Note: every value here is a machine-learned estimate of the named method's result; none was calculated or measured. Some random noise has been added.

Turning to the Si_Ga substitutional defect directly beside In occupying one Ga site in zinc-blende GaAs (remark: all defects neutral), the ML-estimated HSE06 defect-defect binding energy amounts to 0.4 eV.
ML-estimated HSE06 puts the defect-pair binding energy for InGaAs2 (P-4m2) containing Zr on the Ga sublattice and substitutional Re on the In site as nearest neighbours (remark: all defects neutral) at 0.4 eV.
Based on ML-estimated HSE06, the binding energy for interstitial B with the P-on-Hf substitution as its nearest neighbour in HfZrO4 (Pc) (remark: all defects neutral) is estimated at 3.40 eV.
In the ML-estimated HSE06 description of substitutional Ga on the Cu site paired with P on the O sublattice at nearest-neighbour distance in Cu2O, the pair dissociation energy (energy needed to split the neutral pair into isolated neutral defects) is 1.3 eV.
As for the nearest-neighbour pair of the Al-on-W substitution and an extra Li atom between lattice sites in WSe2 (P63/mmc), the pair binding strength (energy by which the neutral pair lies below its separate neutral constituents) with ML-estimated HSE06 comes out at 1.4 eV.
Our ML-estimated HSE06 estimate of the defect binding energy (pair and separate parts all uncharged, positive means bound) for the Zn_Sn substitutional defect as a nearest neighbour of one Pd atom in an interstitial position in rutile SnO2 is 4.1 eV.
For the nearest-neighbour configuration of the Bi_Te substitutional defect and substitutional Se on the Te site in CdTe, ML-estimated HSE06 gives the binding energy (drop in energy from two distant neutral defects to one neutral pair) as about 0.13 eV.
When interstitial vanadium and Br substituting for O in adjacent positions in the TiO2 (P42/mnm) lattice is treated with ML-estimated HSE06, the pair binding energy (energy of the isolated neutral defects minus that of the neutral pair) is -0.9 eV.
Using ML-estimated HSE06, we find that the pairing energy (isolated neutral defects minus neutral pair, positive if bound) for the Y monovacancy and Mo at a site normally held by Y side by side in Y2O3 is about 3.6 eV.
